These calculated values have been blurred a little, so none is exact

| Compound | Space group | System | Functional | Remark | Result |
|---|---|---|---|---|---|
| 4H-silicon carbide | No. 186 | chlorine–titanium defect pair (ClC–TiSi) | approximate HSE06 | - | binding energy (positive if they attract) (Cl_C(+3) + Ti_Si(0) → Cl_C–Ti_Si(+3)) 0.85 eV |
| cubic Sc2O3 | Ia-3 | Mg on Sc's site next to Mg on Sc's site | approximate HSE06 | the host may rearrange around Mg_Sc–Mg_Sc(+1); the host may rearrange around Mg_Sc(+1) | binding energy (positive if they attract) (Mg_Sc(0) + Mg_Sc(+1) → Mg_Sc–Mg_Sc(+1)) 1.59 eV |
| anatase TiO2 | I41/amd | Y on Ti's site next to a vacancy of O | approximate HSE06 | the host may rearrange around Y_Ti(+1) | binding energy (positive if they attract) (Fermi level at the host's own trapped hole's level) 0 eV |
| wurtzite gallium(III) nitride | No. 186 | scandium–vacancy defect pair (ScGa–VN) | approximate HSE06 | - | transition level above valence band (+3/+2) 0.74 eV |
| monoclinic zirconium dioxide | - | hafnium–vacancy defect pair (HfZr–VZr) | approximate HSE06 | Hf_Zr–v_Zr can rearrange into a lower defect; v_Zr can rearrange into a lower defect | binding energy (positive if they attract) (Fermi level at the conduction band's bottom) 0 eV |
| diamond cubic silicon | - | gold–indium defect pair (AuSi–InSi) | approximate HSE06 | - | transition level above valence band (+1/0) 0.56 eV |
| zircon-type hafnium orthosilicate | No. 141 | nitrogen interstitial migration, triply negative | approximate HSE06 | - | migration barrier (along [0 1 0]) 1.51 eV |
| Y3Al5O12 | Ia-3d | B migration by the interstitial mechanism, garnet, charge +3 | approximate r²SCAN | - | migration barrier (in all three dimensions) 1.29 eV |